## Ni2S4Sr [P21/m, No. 11]
ML-r²SCAN+rVV10 results
valence-band hole effective mass: 2.6 m_0

## Br5CHgK2O2Se [P1, No. 1]
ML-r²SCAN+rVV10 results
valence-band hole effective mass: 3 m_0

## C5Cs3F5O9Sn2 [Pmm2, No. 25]
ML-r²SCAN+rVV10 results
valence-band hole effective mass: 1.8 m_0

## H3ILiN [P21/m, No. 11]
ML-r²SCAN+rVV10 results
valence-band hole effective mass: 1.9 m_0

## Nd2(HVO3)3·H2O [P21/c]
ML-r2SCAN meta-GGA results
valence-band hole effective mass: 17 m_0

## F6HfTl2 [C2/m, No. 12]
ML-r2SCAN meta-GGA results
valence-band hole effective mass: 2.1 m_0

## MoO(V2O7) [P31m]
ML-r²SCAN+rVV10 results
valence-band hole effective mass: 2.7 m_0

## CGe [P63mc, No. 186]
ML-r²SCAN, averaged at 300 K, over all directions results
average hole effective mass: 0.8 m_0

## LiMn2FeCr8O16 [R3m]
ML-r2SCAN meta-GGA results
valence-band hole effective mass: 15 m_0

## Ge18Se7Y2 [P63cm, No. 185]
ML-r2SCAN meta-GGA results
valence-band hole effective mass: 0.4 m_0

## Be4HfN4 [C2/c, No. 15], carriers: holes
ML-HSE06 with spin-orbit coupling where it matters, averaged at 300 K, over all directions results
average hole effective mass (HSE06): 0.9 m_0

## Br18F2HMo3Na3 [P2/c, No. 13]
ML-r²SCAN+U+rVV10 results
valence-band hole effective mass: 3 m_0

## Sc2Ge2O7 [P-1]
ML-r2SCAN meta-GGA results
valence-band hole effective mass: 7 m_0

## C20H17NO2 [P1, No. 1]
ML-r²SCAN+rVV10 results
valence-band hole effective mass: 10 m_0

## AgF6KPd2 [R3, No. 146]
ML-r2SCAN meta-GGA results
valence-band hole effective mass: 7 m_0

## AuCl6Pa [P-1, No. 2]
ML-r²SCAN+rVV10 results
valence-band hole effective mass: 3 m_0